Surrogate-model predictions

NiMnSb(111) (F-43m) on top of YbHg(110) (Pm-3m) by ML-estimated r²SCAN+rVV10 => work of separation 2.2 J/m²
CsHgF$_{3}$(100) (Pm-3m) on top of LaBO$_{3}$(101) (Pnma) by ML-estimated r²SCAN+rVV10 => work of separation 1.1 J/m²
Al(111) (Fm-3m) on top of TiRe(100) (Pm-3m) by ML-estimated r²SCAN+rVV10 => work of separation 5.1 J/m²
Zr$_{2}$Se(100) (Pnnm) on top of Cu(110) (Fm-3m) by ML-estimated r²SCAN+rVV10 => work of separation 2 J/m²
Fm-3m Xe(100) covered by Fm-3m Tl2PtCl6(100) by ML-estimated r²SCAN+rVV10 => work of separation 0.1 J/m²
GaPO$_{4}$(01−12) (berlinite type) with a Rh(001) overlayer by ML-estimated r²SCAN+rVV10 (remark: this method failed a lab check: a work of adhesion's change between two substrates) => work of separation 1.1 J/m²
NaCl(110) (Fm-3m) on top of Ge(110) (Fd-3m) by ML-estimated r²SCAN+rVV10 => work of separation 0.6 J/m²
Fm-3m Ir2P(100) on Fm-3m LaTe(100) by ML-estimated r²SCAN+rVV10 => work of separation 3 J/m²
MgB-terminated MgB$_{2}$(10−14) (aluminium diboride type) with an AgMg(110) overlayer by ML-estimated r²SCAN+rVV10 (remark: this method has passed no lab check, and failed one on pairs that react) => work of separation 1.9 J/m²
TbAs(100) (Fm-3m) on top of TaB(010) (Cmcm) by ML-estimated r²SCAN+rVV10 => work of separation 2.7 J/m²
Sr(001) on Mg-ended MgB2(0001) (aluminium diboride structure) by ML-estimated r²SCAN+rVV10 (remark: this method has passed no lab check, and failed one on pairs that react) => work of separation 1 J/m²
TiSi(001) (Pnma) on top of HoHg(110) (Pm-3m) by ML-estimated r²SCAN+rVV10 => work of separation 2.3 J/m²